Estimated by a model fitted to DFT

At the ML-predicted r2SCAN+rVV10 level, the orthorhombic SrRuO3(010)/palmierite-type Sr3V2O8(01-12) interface (remark: this method failed a lab check: work of separation) shows a work of separation (WoS) of 0.96 J m-2. According to ML-predicted r2SCAN+rVV10, the hexagonal PbI2(0001)/hexagonal AlN(10-10) interface has a work of separation (WoS) of 0.35 J m-2. According to ML-predicted r2SCAN+rVV10, the trigonal Pr2O3(0001)/orthorhombic Ta3N5(001) interface has a work of separation (WoS) of 1.97 J m-2. At the ML-predicted r2SCAN+rVV10 level, Ir(001) on YSi(111) (remark: this method has passed no lab check, and failed one on pairs that react) shows an interfacial cleavage energy of 4.49 J m-2. At the ML-predicted r2SCAN+rVV10 level, the tetragonal Ta2Ni(110)/cubic InP(111)A interface (remark: this method failed a lab check: work of separation) shows a work of separation (WoS) of 3.27 J m-2. At the ML-predicted r2SCAN+rVV10 level, the cubic TiN(100)/monoclinic BaBiO3(10-1) interface (remark: this method failed a lab check: work of separation) shows a work of separation (WoS) of 2.81 J m-2. At the ML-predicted r2SCAN+rVV10 level, Ag(111) on MoN(0001) (remark: this method has passed no lab check, and failed one on pairs that react) shows an interfacial cleavage energy of 1.75 J m-2. At the ML-predicted r2SCAN+rVV10 level, the tetragonal Mo5Si3(110)/cubic ScPd3(110) interface shows a work of separation (WoS) of 3.83 J m-2. At the ML-predicted r2SCAN+rVV10 level, the cubic GaAs(110)/tetragonal BaMoO4(001) interface shows a work of separation (WoS) of 0.56 J m-2. At the ML-predicted r2SCAN+rVV10 level, the cubic ThN(100)/orthorhombic Sr3GeO(010) interface (remark: this method failed a lab check: work of separation) shows a work of separation (WoS) of 1.2 J m-2. According to ML-predicted r2SCAN+rVV10, the hexagonal Co(0001)/B2 VTc(110) interface has a work of separation (WoS) of 4.97 J m-2. At the ML-predicted r2SCAN+rVV10 level, the orthorhombic CaAg(111)/bcc W(100) interface shows a work of separation (WoS) of 2.44 J m-2. According to ML-predicted r2SCAN+rVV10, the orthorhombic CoAsS(010)/tetragonal BaTiO3(100) interface has a work of separation (WoS) of 0.74 J m-2. According to ML-predicted r2SCAN+rVV10, the TaN(10-10) (P-6m2)/orthorhombic PbZrO3(011) interface (remark: this method failed a lab check: work of separation) has a work of separation (WoS) of 1.08 J m-2. At the ML-predicted r2SCAN+rVV10 level, the trirutile Bi2MgO6(100)/monoclinic HfZrO4(001) [ferroelectric hafnia (100)] interface shows a work of separation (WoS) of 1.83 J m-2. According to ML-predicted r2SCAN+rVV10, R-3m KErTe2(10-11) on Pnma AlO2H(100) has a work of separation (WoS) of 0.35 J m-2. At the ML-predicted r2SCAN+rVV10 level, the fcc Au(111)/rhombohedral TlErS2(0001) interface (remark: this method failed a lab check: work of separation) shows a work of separation (WoS) of 0.59 J m-2. According to ML-predicted r2SCAN+rVV10, the half-Heusler LiAlGe(110)/cubic NaBr(100) interface has a work of separation (WoS) of 0.43 J m-2. According to ML-predicted r2SCAN+rVV10, the monoclinic Ga2O3(100)/hexagonal YCuO2(11-20) interface has a work of separation (WoS) of 1.04 J m-2. According to ML-predicted r2SCAN+rVV10, the hexagonal PbI2(0001) [4H polytype]/cubic InSb(111)A interface has a work of separation (WoS) of 0.26 J m-2. According to ML-predicted r2SCAN+rVV10, the tetragonal TaP(103)/B2 VTc(110) interface has a work of separation (WoS) of 4.16 J m-2. According to ML-predicted r2SCAN+rVV10, the orthorhombic CaBr2(010)/tetragonal SnO2(110) interface has a work of separation (WoS) of 1.19 J m-2. According to ML-predicted r2SCAN+rVV10, the hexagonal SrPd5(10-10)/hexagonal WN(0001) interface has a work of separation (WoS) of 4.41 J m-2. At the ML-predicted r2SCAN+rVV10 level, Au(111) on NbN(110) (remark: this method has passed no lab check, and failed one on pairs that react) shows an interfacial cleavage energy of 2.66 J m-2. According to ML-predicted r2SCAN+rVV10, the hexagonal Ta2AlC(0001)/hexagonal WC(11-20) interface has a work of separation (WoS) of 5.22 J m-2. According to ML-predicted r2SCAN+rVV10, Pm-3m LaZn(111) on P63/mmc Ti2AlC(0001) has a work of separation (WoS) of 2.94 J m-2. According to ML-predicted r2SCAN+rVV10, the B2 TiRe(110)/rock-salt HgPo(100) interface has a work of separation (WoS) of 2.73 J m-2. According to ML-predicted r2SCAN+rVV10, Pm-3m TmIn3(100) on Fm-3m Co2FeSi(100) has a work of separation (WoS) of 3.25 J m-2. According to ML-predicted r2SCAN+rVV10, the rhombohedral RbTbS2(10-14)/orthorhombic Ca2SiO4(010) interface has a work of separation (WoS) of 0.94 J m-2. At the ML-predicted r2SCAN+rVV10 level, the orthorhombic ScGe(001)/scheelite-type HfGeO4(001) interface (remark: this method failed a lab check: work of separation) shows a work of separation (WoS) of 1.88 J m-2. According to ML-predicted r2SCAN+rVV10, the cubic LaSn3(110)/cubic RhSi(110) interface has a work of separation (WoS) of 2.18 J m-2. According to ML-predicted r2SCAN+rVV10, Cmcm ScGe(010) on Fm-3m Ag(110) has a work of separation (WoS) of 2.08 J m-2.